{"formula": "monoclinic Cu3HfO4", "sg": "C2/m", "xc": "ML-HSE06", "ε∞": 4.78}
{"formula": "SrLa2Nb2WO12", "sg": "P21/c", "xc": "ML-HSE06", "ε∞": 4.03}
{"formula": "monoclinic Ge3O4F4", "sg": "C2/c", "xc": "ML-r²SCAN", "high-frequency dielectric constant ε∞ (r2SCAN)": 2.88}
{"formula": "Gd2Ge2O7", "sg": "Fd-3m", "xc": "ML-HSE06, on the structure from r2SCAN", "high-frequency dielectric constant (HSE06)": 4.02}
{"formula": "tetragonal ScAgTeSe", "sg": "P4bm", "xc": "ML-HSE06", "ε∞": 9.8}
{"formula": "MoWO4", "sg": "P213", "xc": "ML-r²SCAN", "high-frequency dielectric constant ε∞ (r2SCAN)": 7.45}
{"formula": "SrCdSn2P4", "sg": "I-4", "xc": "ML-r²SCAN", "ε∞": 10.1}
{"formula": "monoclinic YNb3O9", "sg": "C2/c", "xc": "ML-r²SCAN", "high-frequency dielectric constant ε∞ (r2SCAN)": 3.45}
{"formula": "cubic Ba3LaH9", "sg": "Ia-3", "xc": "ML-HSE06", "ε∞": 4.05}
{"formula": "rhombohedral Mg7NiSn8O24", "sg": "R3c", "xc": "ML-r2SCANh", "ε∞": 3.57}
{"formula": "tetragonal Sr2PtTiO6", "sg": "I4/m", "xc": "ML-HSE06", "ε∞": 5.60}
{"formula": "tetragonal CsNa2CuO2", "sg": "I4/mmm", "xc": "ML-HSE06", "ε∞": 3.20}